These calculated values have been blurred a little, so none is exact

With approximate hybrid DFT (HSE06), we obtain for the (Si$_{As}$–In$_{Ga}$) defect complex in zinc-blende gallium arsenide (remark: In_Ga–Si_As(0) may not be converged) a pairing energy (positive = bound) for neutral defects of 0.52 eV.
Calculations on the (Ti$_{Al}$–Ge$_{Al}$) defect complex in wurtzite aluminum nitride with approximate hybrid DFT (HSE06) yield a pairing energy (positive = bound) for (Ge$_{Al}$–Ti$_{Al}$) (q = +2) from Ge$_{Al}$ (q = +1) + Ti$_{Al}$ (q = +1) of -0.84 eV.
Calculations on C on O's site next to interstitial Na in alpha-quartz SiO2 in P3221 with approximate hybrid DFT (HSE06) (remark: C_O–Na_i(+2) may not be converged) yield a pairing energy (positive = bound) for (C$_{O}$–Na$_{i}$) (q = +2) from C$_{O}$ (q = +1) + Na$_{i}$ (q = +1) of -0.13 eV.
With approximate hybrid DFT (HSE06), we obtain for the (Va$_{O}$–P$_{Si}$) defect complex in hafnon (hafnium silicate) a pairing energy (positive = bound) for Fermi level in the middle of the gap of 1.2 eV.